Estimates, from a fitted model

Columns: ML-estimated characteristic Debye temperature [K]; ML-estimated thermal conductivity [W m⁻¹ K⁻¹]; ML-estimated volume per atom V₀ [Å³ per atom]; ML-estimated thermal expansion coefficient [10⁻⁶/K]
MgP2O6: 616, 5.5, 11.58, 10.2
B5 F12: 191, 2.66, 13.94, 32.4
Ba1 O2 Sn1: 239, 1.99, 20.1, 12.7
Ge1 Nb1 Ni2: 235, 10.0, 13.13, 12.2
Nb1 Si1 Tb1 V1: 303, 8.6, 18.68, 8.8
LaFeBiO0.98F0.02: 229, 2.29, 20.8, 14.9
Tl2.8Ag0.2SbSe4: 126, 0.333, 29.2, 20.8
Cu1 Ga1 Nd1: 261, 9.9, 20.3, 14.4
Nb1.58Mn1.42: 426, 40.0, 14.57, 8.6
CrAgTe2: 143, 0.64, 25.0, 11.4
H1 K3 Nb2 O13 Zr1 [Pca2_1]: 314, 1.14, 14.84, 29.1
Zr0.92Hf0.08O2: 562, 4.93, 11.44, 7.4
Al2NiRuO6: 626, 5.8, 9.36, 7.4
Ce16Al10Ni3: 208, 1.36, 25.7, 14.5
Ti3Al0.6Ga0.4 [P6_3/mmc]: 467, 7.1, 16.68, 10.4
Al3Sc0.7Y0.3: 543, 59, 18.05, 15.5